Estimates for ideal, clean interfaces

Within estimated r2SCAN+rVV10, I4/mmm Rb2HgO2(001) on R-3 CaSnO3(01-12) is found to have a work of separation of 0.87 J/m².